To the reader: each result here is what a machine-learned model estimates the named functional would give, not a calculation or measurement. Some random noise has been added.

The entry for substitutional P on the Si site at the plane of contact between Hf2Au and Si(110) (remark: an idealized interface) records the ML-predicted r2SCAN bulk-to-interface segregation energy as -1.29 eV.
Entry for the Cr_i defect at the Si(110) face beneath a layer of VN (remark: an idealized interface): ML-predicted r2SCAN segregation energy = -1.08 eV.
For the P_Ge substitutional defect at an interface site in the TiCu2Al/Ge(111) stack (remark: an idealized interface), the bulk-to-interface segregation energy expected from ML-predicted r2SCAN is -1.09 eV.
The value we adopt for the ML-predicted r2SCAN segregation energy (minimum dopant energy over interface sites minus its energy within the semiconductor) of substitutional S at the junction of NbRh3 (relaxed from COD 1539040) and Si(001) (remark: an idealized interface) is -1.9 eV.
ML-predicted r2SCAN | the Hf interstitial at the plane of contact between La and Si(111) (remark: an idealized interface) | best-site segregation energy | -2.28 eV
The ML-predicted r2SCAN prediction for the interface segregation energy (referenced to the dopant inside the semiconductor, negative if the best interface site attracts it) of substitutional S at the Si(001) face beneath a layer of RhBi (remark: an idealized interface) is about -1.66 eV.
